{"compound": "Rh2SnAg", "space_group": "Fm-3m", "method": "ML-r²SCAN+rVV10", "bulk modulus B0 [GPa]": 189}